A fitted model's guesses for materials that may not exist (not calculations).

ML-r2SCAN+rVV10 run on a-Pb₀.₄₆Nb₀.₂₇Zr₀.₂₁Mg₀.₀₆O₁.₆₁₅ (remark: a learned potential made the glass) finished: Young's modulus of elasticity = 51.6 GPa
ML-r2SCAN+rVV10 run on a-In₀.₄₄Zn₀.₂₄Ti₀.₁₈Ge₀.₁₄O₁.₅₄ (remark: a learned potential made the glass) finished: Young's modulus of elasticity = 102 GPa